amorphous germanium-tellurium (42 at.% Ge and 58 at.% Te); an ML model of a learned potential; density 5.45 g/cm³